# Predictions of a model fitted to DFT for known or invented materials

ML-DFT (r2SCAN) run on Rb₂Zr₃OF₁₂ [R3̄m] finished: shear modulus = 34.8 GPa